Rough figures, taken from calculations and perturbed at random.

With exchange and correlation described by approximate r2SCAN meta-GGA, the lowest energy found relative to the nearest pair (charge -2, 4.52 Å apart) for gallium on a lattice site adjacent to indium on a lattice site in diamond cubic elemental silicon is about -0.42 eV.
Approximate r2SCAN meta-GGA predicts the transition level above valence band (0/-1) for an oxygen-on-nitrogen antisite adjacent to a vacancy on the silicon sublattice in sinoite (disilicon dinitride oxide) (remark: O_N–v_Si can rearrange into a lower defect) to be 1.14 eV.
Checked the approximate r2SCAN meta-GGA top of the highest hop in which the guest moves for Cu migration by the vacancy mechanism in CoSi2 (Fm-3m, fluorite-type, on Co's site, paired with a vacancy of Co) and got 2.42 eV.
As for tin substituting for gallium adjacent to a vacancy on the gallium sublattice in zinc-blende gallium monoarsenide (remark: Sn_Ga–v_Ga can rearrange into a lower defect; v_Ga can rearrange into a lower defect), the binding energy (positive if they attract) (Fermi level at the conduction band's bottom) with approximate HSE06 hybrid DFT comes out at about 1.19 eV.
For reference, the approximate r2SCAN meta-GGA solute-vacancy binding energy (positive if they attract) for tungsten-vacancy-assisted migration of tungsten-site zinc in bcc wolfram is about 0.35 eV.
Next is zinc substituting for yttrium in C-type yttrium sesquioxide (remark: the host may rearrange around Zn_Y(+1)), where approximate HSE06 hybrid DFT puts the transition level below conduction band (+1/0) at about 5.34 eV.
Question: For the Si$_{0.5}$Ge$_{0.5}$/Si(001) heterojunction with Li incorporated interstitially at the interface (0.84 × 10¹⁴ atoms per square centimeter) (remark: the alloy is an ordered stand-in), what is the segregation energy (from the interior of Si) in approximate r2SCAN meta-GGA? Answer: about -0.09 eV.
In the approximate r2SCAN meta-GGA description of Ta migration by the vacancy mechanism in Ir (Fm-3m, fcc, on Ir's site, paired with a vacancy of Ir), the activation energy of diffusion is about 4.08 eV.
As for substitutional Tl on Ge or Si sites at the Ge/Si(111) interface (1.95 × 10¹⁴ atoms per square centimeter), the segregation energy (from the interior of Si) with approximate r2SCAN meta-GGA comes out at -0.33 eV.
For the energy relative to the main interface site (in place of N, in the interior of GaN) for the Al$_{0.25}$Ga$_{0.75}$N/GaN(0001) heterojunction with an interfacial Sb_N defect (2.85 × 10¹⁴ atoms per square centimeter), the approximate r2SCAN meta-GGA value is about 0.04 eV.
With the approximate r2SCAN meta-GGA functional, the lowest energy found relative to the nearest pair (charge +2, 4.4 Å apart) for phosphorus substituting for carbon adjacent to vanadium substituting for silicon in 4H-carborundum works out to 0.5 eV.
What does approximate HSE06 hybrid DFT give for the partition energy (inside Si0.5Ge0.5 less inside Ge) of Tl_Ge or Tl_Si at the Si$_{0.5}$Ge$_{0.5}$/Ge(001) heterointerface (1.55 × 10¹⁴ atoms per square centimeter) (remark: the alloy is an ordered stand-in)? 0.22 eV.
Approximate r2SCAN meta-GGA puts the segregation energy (from the interior of AlN) for the AlN/GaN(0001) heterojunction with an interfacial As_N defect (2.85 × 10¹⁴ atoms per square centimeter) at about -1.54 eV.
